Machine-learning estimates for materials that may not exist (not simulated directly)

an ML model of a dielectric-dependent hybrid + SOC run on PbTiO3/Ca0.5Pb0.5HfO3 on BaHf0.5Sn0.5O3(001) (remark: this method failed a lab check) finished: Ec(Ca0.5Pb0.5HfO3) - Ec(PbTiO3) = 2.09 eV